Properties predicted by machine learning for known or invented materials (not simulated directly)

We ran ML-DFT-PBEsol on monoclinic Be2Ni4Ag [#8] and found that its magnetization is 0.05 T. We ran ML-DFT-r2SCAN on trigonal Ru2(ThN2)N2 [#164] and found that its magnetization is 0.01 T. When Ni5PtGa2 [Pbam] is calculated with ML-DFT-r2SCAN, the magnetization is 0.26 T. When monoclinic Lu2Mn3Si4 [#4] is calculated with ML-DFT-r2SCAN, the magnetization is 0.00 T. When rhombohedral Zn3Cr3Te8 [#166] is calculated with ML-r2SCAN+U, the magnetization is 0.26 T. When Fe5SiO8 [F-43m] is calculated with ML-DFT-r2SCAN, the magnetization is 0.99 T. When monoclinic Rh24OsPt23 [#8] is calculated with ML-DFT-r2SCAN, the magnetization is 0.11 T. We ran ML-DFT-PBEsol on tetragonal LuCr2Si2 [#139] and found that its magnetization is 0.02 T.